amorphous SiO2/HfO2 with an oxide layer of 50% Ce and 50% Y by ML-r²SCAN (remark: a learned potential made the glass; this method failed a lab check; the HfO2 is largely crystalline) -> threshold shift -0.45 V
cubic ZnS(110) deposited on orthorhombic Bi2GeO5(110), coincidence cell 2 by ML-r²SCAN+rVV10 with HSE06 band edges -> valence offset (film less substrate) 1.1 eV
CaBr2·6H2O (space group P321), Se on Br's site by ML-HSE06 (remark: further charges may be stable) -> transition level above valence band (0/-1) 2.2 eV
Ca(OH)F (space group Fmm2) by ML-r²SCAN, without spin-orbit coupling, over all directions -> mean electron effective mass 0.5 electron masses